Estimates from a network trained on simulations for real and hypothetical materials.

Crystal & Space group & Method & Highest plasma frequency ω$_{p}$ in any direction [eV] \\
\hline
Y$_{3}$V$_{6}$Fe$_{2}$Si$_{22}$ & P3m1 & ML-DFT-r2SCAN & 1.63 \\